{"formula": "NiFeTeO6", "sg": "P312", "xc": "ML-r2SCAN+U", "remark": "without LO-TO splitting", "highest-frequency Γ mode without LO–TO splitting [cm^-1]": 671}
{"formula": "magnesium dimolybdate", "sg": "P1", "xc": "ML-r2SCAN", "shear modulus [GPa]": 31.2}
{"formula": "Cs2Te", "sg": "Fm-3m", "case": "(110) surface", "xc": "ML-r2SCAN+rVV10", "ionisation energy [eV]": 3.37}
{"formula": "Mo3Si on a SiGe (001) substrate", "xc": "ML-r2SCAN", "γ_int [J/m²]": 1.48}
{"formula": "amorphous B50C35Si10H5 at 2.340 g/cm³", "xc": "ML-r2SCAN+rVV10", "remark": "a learned potential made the glass", "E-modulus [GPa]": 254}
{"formula": "Sb2TeSe2 (0001)/SrMg2Bi2 (0001) junction", "xc": "ML-r2SCAN+rVV10", "remark": "this method failed a lab check", "interfacial work of separation [J/m²]": 0.40}
{"formula": "BeGa2S4", "sg": "I-42m", "case": "paired Be-on-Ga and Ga-on-Be antisites, charge: 0", "xc": "ML-r2SCAN+rVV10", "formation energy of a close antisite pair [eV]": 0.61}
{"formula": "Sr2InTaO6", "sg": "Fm-3m", "case": "point defect V(Ta)⁰, Ta-rich", "xc": "ML-r2SCAN", "defect formation enthalpy ΔHf [eV]": 16.49}
{"formula": "amorphous In23.2Y15.9B3.9O42.2N14.8", "xc": "ML-r2SCAN+rVV10", "remark": "a learned potential made the glass", "E-modulus [GPa]": 100}
{"formula": "WS2 (0001)/trigonal La2O3 (0001)", "xc": "ML-r2SCAN+rVV10 with HSE06 band edges", "VBM of the film relative to the substrate [eV]": 0.98}
{"formula": "Y15Gd16MoSe48", "sg": "Cmcm", "xc": "ML-r2SCAN", "formation enthalpy [eV per atom]": -2.08}
{"formula": "Nb8Co35Ru5", "sg": "Amm2", "xc": "ML-r2SCAN", "formation enthalpy [eV per atom]": -0.04}
{"formula": "Tl2PbSnBr2Cl4", "sg": "P1", "xc": "ML-r2SCAN+rVV10", "shear modulus [GPa]": 6.4}
{"formula": "orthorhombic barium metasilicate", "case": "migration of the Ba vacancy, ion charge: 2, path: the easiest", "xc": "ML-r2SCAN on a learned potential's paths", "activation barrier for hopping [eV]": 0.98}
{"formula": "(10-12)-oriented LaZn3N3 surface", "sg": "P63/mmc", "case": "from the bulk band edges", "xc": "ML-r2SCAN", "ionisation energy [eV]": 3.61}
{"formula": "scandium tantalate", "sg": "P2/c", "case": "point defect Si(i)", "xc": "an ML model of the study of a defect (r2SCAN, against HSE06's band edges)", "remark": "further charges may be stable", "formation energy of the defect with the Fermi level at mid-gap, under growth conditions that favour it [eV]": -0.34}